Values estimated by a neural network for known or invented materials.

With ML-r²SCAN, we obtain for SnLi₂Sb [Cmcm] a hydrostatic bulk modulus of 33 GPa. Calculations on Lu₂MnSe₄ [Fd3̄m] (temp. 300 K) with ML-r²SCAN yield a lattice thermal diffusivity of 3.20 mm²/s.